Estimated by a model fitted to DFT

When a film of cubic HoMg (110) on tetragonal FePt (001) is calculated with ML-estimated r2SCAN+rVV10, the work of separation is 3.8 J/m².
We ran ML-estimated r2SCAN+rVV10 on a film of orthorhombic AuSn4 (010) on hexagonal Ti3SiC2 (0001) and found that its work of separation is 3.4 J/m².
We ran ML-estimated r2SCAN+rVV10 on I-4 Ti3Ge(101) on Pnma LaYO3(110) (remark: this method failed a lab check: work of separation) and found that its work of separation is 2.1 J/m².
When Cmcm CaAg(010) on P-6m2 WN(0001) is calculated with ML-estimated r2SCAN+rVV10, the work of separation is 3.7 J/m².
We ran ML-estimated r2SCAN+rVV10 on a film of cubic HfC (100) on cubic SrMg (111) and found that its work of separation is 1.6 J/m².
When a film of cubic VTc (110) on cubic Si (100) is calculated with ML-estimated r2SCAN+rVV10 (remark: this method failed a lab check: work of separation), the work of separation is 3.3 J/m².
When a film of trigonal Ni2In3 (01-11) on monoclinic Ag2SiS3 (001) is calculated with ML-estimated r2SCAN+rVV10 (remark: this method failed a lab check: work of separation), the work of separation is 1 J/m².
When Fm-3m Co(111) on Pm-3m LaPd3(111) is calculated with ML-estimated r2SCAN+rVV10, the work of separation is 2.8 J/m².
We ran ML-estimated r2SCAN+rVV10 on a film of TaN (11-20) (P-62m) on hexagonal Ti3Se4 (10-10) and found that its work of separation is 1.9 J/m².
When a film of cubic LiTl (100) on orthorhombic BaAg2 (011) is calculated with ML-estimated r2SCAN+rVV10, the work of separation is 1 J/m².
We ran ML-estimated r2SCAN+rVV10 on a film of monoclinic CuAl (11-2) on cubic Ti3InN (100) and found that its work of separation is 2.7 J/m².
When a film of orthorhombic SrZrO3 (001) on cubic ThO2 (110) is calculated with ML-estimated r2SCAN+rVV10, the work of separation is 1.3 J/m².
When a film of hexagonal Er (10-10) on cubic LuS (100) is calculated with ML-estimated r2SCAN+rVV10, the work of separation is 1.7 J/m².
We ran ML-estimated r2SCAN+rVV10 on a film of orthorhombic MoP2 (010) on hexagonal AlN (10-10) (remark: this method failed a lab check: work of separation) and found that its work of separation is 1.9 J/m².
When Fm-3m PtSn2(110) on I4/mmm Sr3Ti2O7(001) is calculated with ML-estimated r2SCAN+rVV10 (remark: this method failed a lab check: work of separation), the work of separation is 0.7 J/m².
We ran ML-estimated r2SCAN+rVV10 on the Rh (111)/Ta-terminated Ta2AlC (0001) interface (remark: this method has passed no lab check, and failed one on pairs that react) and found that its work of separation is 6.2 J/m².
We ran ML-estimated r2SCAN+rVV10 on a film of cubic Pt (100) on tetragonal Cu2ZnGeSe4 (101) (remark: this method failed a lab check: work of separation) and found that its work of separation is 2.5 J/m².
When Pm-3m PrB6(111) on Fm-3m CsF(100) is calculated with ML-estimated r2SCAN+rVV10 (remark: this method failed a lab check: work of separation), the work of separation is 0.4 J/m².
When Cmce P(010) on Fm-3m BaS(100) is calculated with ML-estimated r2SCAN+rVV10, the work of separation is 0.5 J/m².
When Pm-3m HfRu(110) on Pnma YF3(010) is calculated with ML-estimated r2SCAN+rVV10 (remark: this method failed a lab check: work of separation), the work of separation is 1.1 J/m².
We ran ML-estimated r2SCAN+rVV10 on a film of cubic Yb (100) on monoclinic Cu6Sn5 (001) and found that its work of separation is 2.1 J/m².
We ran ML-estimated r2SCAN+rVV10 on the Ag (111)/TaSi2 (10−11) interface (remark: this method has passed no lab check, and failed one on pairs that react) and found that its work of separation is 2.3 J/m².
When CuPd(110) on Si3N4(0001) (α-silicon nitride structure) is calculated with ML-estimated r2SCAN+rVV10 (remark: this method failed its lab check), the work of separation is 1.7 J/m².
When Pm-3m HoTl(100) on I41/amd YSi2(101) is calculated with ML-estimated r2SCAN+rVV10, the work of separation is 2.7 J/m².
We ran ML-estimated r2SCAN+rVV10 on the TiN (001)/Mo2C (101) interface (remark: this method has passed no lab check, and failed one on pairs that react) and found that its work of separation is 3.2 J/m².
When a film of rhombohedral Ti2O3 (01-12) on orthorhombic CaAg (001) is calculated with ML-estimated r2SCAN+rVV10, the work of separation is 1.1 J/m².
When a film of hexagonal TiB2 (10-11) on rhombohedral Y2C (0001) is calculated with ML-estimated r2SCAN+rVV10, the work of separation is 2.8 J/m².
We ran ML-estimated r2SCAN+rVV10 on the Pt3Sn (111)/Mo2B (101) interface (remark: this method has passed no lab check, and failed one on pairs that react) and found that its work of separation is 3.9 J/m².
When Pm-3m FeRh(100) on Fd-3m LiZn(111) is calculated with ML-estimated r2SCAN+rVV10, the work of separation is 2.5 J/m².
We ran ML-estimated r2SCAN+rVV10 on a film of tetragonal TaTe4 (100) on cubic ZrRu (110) and found that its work of separation is 1.9 J/m².
When P-6m2 WC(11-20) on I4/mmm Pt2Si(101) is calculated with ML-estimated r2SCAN+rVV10, the work of separation is 3.4 J/m².
When Fm-3m KBr(100) on Pnma Cd2GeAs4(001) is calculated with ML-estimated r2SCAN+rVV10, the work of separation is 0.2 J/m².